Task: estimate the ML-r²SCAN+rVV10 result for ordered CaSe0.8S0.2 (Immm) (300 K).
Answer: lattice thermal diffusivity 7.1 mm²/s

Q: What does ML-r²SCAN+U give for MnO9P2V2 (Pnma) (300 K)?
A: The lattice thermal diffusivity is 1.40 mm²/s.